Output of a DFT surrogate:

ML-r2SCAN+rVV10 gives cubic LaSe (100) covered by tetragonal PbTiO3 (100) (remark: this method failed a lab check) a W_sep of 1.82 J m⁻².

ML-r2SCAN+rVV10 predicts that tetragonal NbIr (100) covered by cubic Cr (100) (remark: this method failed a lab check) has a W_sep of 4.31 J m⁻².

ML-r2SCAN+rVV10 gives hexagonal Sc5Si3 (10-10) covered by cubic Sc3InN (100) (remark: this method failed a lab check) a W_sep of 2.59 J m⁻².

ML-r2SCAN+rVV10 gives hexagonal CuI (0001)A covered by tetragonal Sr4As2O (101) (remark: this method failed a lab check) a W_sep of 1.10 J m⁻².

ML-r2SCAN+rVV10 gives hexagonal ZnO (10-10) covered by tetragonal Cs2HgO2 (001) (remark: this method failed a lab check) a W_sep of 0.64 J m⁻².

ML-r2SCAN+rVV10 gives I-42d CuInS2(101) on Pm-3m TiRe(110) (remark: this method failed a lab check) a W_sep of 2.82 J m⁻².

ML-r2SCAN+rVV10 gives cubic ZnS (110) covered by tetragonal Ca2ZnN2 (001) (remark: this method failed a lab check) a W_sep of 0.73 J m⁻².

ML-r2SCAN+rVV10 gives cubic TbTe (100) covered by monoclinic Sr2Ru3O10 (110) (remark: this method failed a lab check) a W_sep of 4.33 J m⁻².

ML-r2SCAN+rVV10 predicts that P63/mmc C(0001) on 6H SiC(10-10), fit 3 (remark: this method failed a lab check) has a W_sep of 0.33 J m⁻².

ML-r2SCAN+rVV10 predicts that tetragonal Cu2WS4 (001) covered by cubic NaCl (100) (remark: this method failed a lab check) has a W_sep of 0.22 J m⁻².

ML-r2SCAN+rVV10 gives tetragonal NbBO4 (110) covered by rhombohedral RbHoS2 (0001) (remark: this method failed a lab check) a W_sep of 0.36 J m⁻².

ML-r2SCAN+rVV10 predicts that cubic LiZnN (110) covered by hexagonal Mg (0001) (remark: this method failed a lab check) has a W_sep of 1.30 J m⁻².

ML-r2SCAN+rVV10 predicts that Fd-3m Si(110) on Ia-3d Gd3Ga5O12(110) (remark: this method failed a lab check) has a W_sep of 2.32 J m⁻².

ML-r2SCAN+rVV10 predicts that P4/mmm FePd(001) on P21/m MoTe2(001) (remark: this method failed a lab check) has a W_sep of 1.67 J m⁻².

ML-r2SCAN+rVV10 gives P-421c Pd4S(100) on Pnma Pd3B(110) (remark: this method failed a lab check) a W_sep of 3.46 J m⁻².

ML-r2SCAN+rVV10 gives orthorhombic ScAlN2 (100) [wurtzite (11-20)] covered by orthorhombic Ni2Si (100), fit 3 (remark: this method failed a lab check) a W_sep of 2.69 J m⁻².